| Crystal | Symmetry | Method | Remark | Result |
|---|---|---|---|---|
| Fe₅H₁₅C₁₀BrO₃ | Pca2₁, orthorhombic | ML-r2SCAN+rVV10 | - | electron effective mass 12.2 m_e |
| S-Ag-In glass (9 at.% Ag and 5 at.% In, balance S) | - | ML-r2SCAN with HSE06's shift | a learned potential made the glass; this method failed a lab check | predicted Tauc gap 1.51 eV |